A fitted model's guesses for possibly hypothetical materials (not simulated directly).

When a-SiO2/(Ga,Pr)Ox/a-HfO2 (Ga:Pr = 75:25 in the interlayer) is calculated with ML-r2SCAN (remark: a learned potential made the glass; this method failed a lab check; the HfO2 is largely crystalline), the threshold shift is -0.135 V.

We ran ML-r2SCAN on a-SiO2/(Mo,Pm)Ox/a-HfO2 (Mo:Pm = 50:50 in the interlayer) (remark: a learned potential made the glass; this method failed a lab check; the HfO2 is largely crystalline) and found that its threshold shift is -0.354 V.

We ran ML-r2SCAN on a-SiO2/(Nd,Ba)Ox/a-HfO2 (Nd:Ba = 75:25 in the interlayer) (remark: a learned potential made the glass; this method failed a lab check; the HfO2 is largely crystalline) and found that its threshold shift is -0.848 V.

When a-SiO2/(Sn,P)Ox/a-HfO2 (Sn:P = 75:25 in the interlayer) is calculated with ML-r2SCAN (remark: a learned potential made the glass; this method failed a lab check; the HfO2 is largely crystalline), the threshold shift is -0.159 V.

We ran ML-r2SCAN on a-SiO2/(Na,Nb)Ox/a-HfO2 (Na:Nb = 75:25 in the interlayer) (remark: a learned potential made the glass; this method failed a lab check; the HfO2 is largely crystalline) and found that its threshold shift is -1.374 V.

We ran ML-r2SCAN on a-SiO2/(Lu,Na)Ox/a-HfO2 (Lu:Na = 75:25 in the interlayer) (remark: a learned potential made the glass; this method failed a lab check; the HfO2 is largely crystalline) and found that its threshold shift is -0.691 V.

We ran ML-r2SCAN on a-SiO2/(Be,V)Ox/a-HfO2 (Be:V = 50:50 in the interlayer) (remark: a learned potential made the glass; this method failed a lab check; the HfO2 is largely crystalline) and found that its threshold shift is -0.007 V.

When a-SiO2/(Ba,Tl)Ox/a-HfO2 (Ba:Tl = 75:25 in the interlayer) is calculated with ML-r2SCAN (remark: a learned potential made the glass; this method failed a lab check; the HfO2 is largely crystalline), the threshold shift is -1.325 V.

We ran ML-r2SCAN on amorphous SiO2/HfO2 with an oxide layer of 75% Al and 25% Mg (remark: a learned potential made the glass; this method failed a lab check; the HfO2 is largely crystalline) and found that its threshold shift is 0.013 V.

We ran ML-r2SCAN on a-SiO2/(B,Lu)Ox/a-HfO2 (B:Lu = 50:50 in the interlayer) (remark: a learned potential made the glass; this method failed a lab check; the HfO2 is largely crystalline) and found that its threshold shift is -0.186 V.

We ran ML-r2SCAN on amorphous SiO2/HfO2 with a mixed-oxide dipole layer (50% Mg, 50% Ta, 3.6×10¹⁴ cations/cm²) (remark: a learned potential made the glass; this method failed a lab check; the HfO2 is largely crystalline) and found that its threshold shift is -0.162 V.

When a-SiO2/a-HfO2 (Sr oxide layer, 10.9×10¹⁴ cations cm⁻²) is calculated with ML-r2SCAN (remark: a learned potential made the glass; this method failed a lab check; the HfO2 is largely crystalline), the threshold shift is -1.148 V.

When a-SiO2/(La,Tc)Ox/a-HfO2 (La:Tc = 50:50 in the interlayer) is calculated with ML-r2SCAN (remark: a learned potential made the glass; this method failed a lab check; the HfO2 is largely crystalline), the threshold shift is -0.470 V.

When a-SiO2/(Ce,Te)Ox/a-HfO2 (Ce:Te = 75:25 in the interlayer) is calculated with ML-r2SCAN (remark: a learned potential made the glass; this method failed a lab check; the HfO2 is largely crystalline), the threshold shift is -0.560 V.

When a-SiO2/(Mg,Gd)Ox/a-HfO2 (Mg:Gd = 75:25 in the interlayer) is calculated with ML-r2SCAN (remark: a learned potential made the glass; this method failed a lab check; the HfO2 is largely crystalline), the threshold shift is -0.375 V.

When a-SiO2/(Nb,Ti)Ox/a-HfO2 (Nb:Ti = 75:25 in the interlayer) is calculated with ML-r2SCAN (remark: a learned potential made the glass; this method failed a lab check; the HfO2 is largely crystalline), the threshold shift is -0.199 V.